Values estimated by a neural network for possibly hypothetical materials (not simulated directly).

We ran ML-r2SCAN meta-GGA on CdTa on amorphous HfO2 with 4.5 O/nm² between them (remark: a learned potential made the glass) and found that its work of separation with slabs frozen at the interface geometry is 2.6 J m⁻².